Estimates for ideal, clean interfaces

According to ML-r2SCAN+rVV10, PtGe (011) with a PdSi (011) overlayer has an interface separation energy of 2.72 J/m^2.
At the ML-r2SCAN+rVV10 level, P63/mmc Ru2B3(10-12) on R-3m CaCN2(01-12) (remark: this method failed a lab check: work of separation) shows an interface separation energy of 1.04 J/m^2.
At the ML-r2SCAN+rVV10 level, ScPdSb (110) with a CdF₂ (110) overlayer shows an interface separation energy of 1.73 J/m^2.
At the ML-r2SCAN+rVV10 level, Sb₂Te₂Se (0001) with a CoGe (100) overlayer (remark: this method failed a lab check: work of separation) shows an interface separation energy of 0.92 J/m^2.
According to ML-r2SCAN+rVV10, the W (110)–MoO₂ (−101) interface (remark: this method has passed no lab check, and failed one on pairs that react) has a work of interfacial separation per unit area of 3.24 J/m^2.
At the ML-r2SCAN+rVV10 level, GdGaO₃ (100) with a V (110) overlayer (remark: this method failed a lab check: work of separation) shows an interface separation energy of 3.14 J/m^2.
At the ML-r2SCAN+rVV10 level, NaO (10-10) with a TiO₂ (100) (P4₂/mnm) overlayer shows an interface separation energy of 1.23 J/m^2.
At the ML-r2SCAN+rVV10 level, cubic SrZrO₃ (110) with a ScAl₃ (110) overlayer (remark: this method failed a lab check: work of separation) shows an interface separation energy of 1.95 J/m^2.
At the ML-r2SCAN+rVV10 level, AlAs (110) with a TiAl (110) overlayer (remark: this method failed a lab check: work of separation) shows an interface separation energy of 1.79 J/m^2.
At the ML-r2SCAN+rVV10 level, P-6m2 TaN(11-20) on P-3m1 SnSe2(0001) (remark: this method failed a lab check: work of separation) shows an interface separation energy of 2.15 J/m^2.
At the ML-r2SCAN+rVV10 level, Fm-3m ThP(100) on Fm-3m Rh(100) shows an interface separation energy of 3.99 J/m^2.
According to ML-r2SCAN+rVV10, Fm-3m Al(111) on Im-3m W(100) has an interface separation energy of 4.8 J/m^2.